# A fitted model's guesses for possibly hypothetical materials (not first-principles results)

Q: What does ML-r²SCAN give for Ag4 Al1 F5 (space group Immm)?
A: The bulk modulus B is 81 GPa.

Task: estimate the ML-r²SCAN result for In2 Ru1 Sn1 (space group P42/mnm).
Answer: shear modulus 45.5 GPa

Task: estimate the ML-r2SCAN+U result for La1 O6 Ru1 Sr2 (space group P21/c).
Answer: effective mass of electrons 1.17 m₀

Q: What does ML-r²SCAN give for Ba1 Y5 Zn2 (space group Immm)?
A: The plasma energy ħω_p is 1.93 eV.

Task: estimate the ML-HSE06+SOC result for an In0.3125Al0.1875Ga0.5As0.625P0.375/InGaAs (In fraction 0.125) heterostructure grown on InP(001) (remark: this method failed a lab check).
Answer: conduction band offset ΔE_c (positive if lower in In0.3125Al0.1875Ga0.5As0.625P0.375) -0.32 eV

Q: What does ML-r²SCAN give for Ba1 O4 Sm2 (space group P21) (remark: without LO-TO splitting)?
A: The highest phonon wavenumber at q = 0 (without LO–TO splitting) is 585 cm^-1.

Task: estimate the ML-r²SCAN result for the Ag1 Au3 Zn2(010) surface (space group Cmmm).
Answer: E_surf 0.91 J/m2

Task: estimate the ML-r²SCAN result for a single Lu ↔ Al site swap in lutetium orthoaluminate perovskite (charge: 0).
Answer: energy cost of swapping two nearby atoms 3.86 eV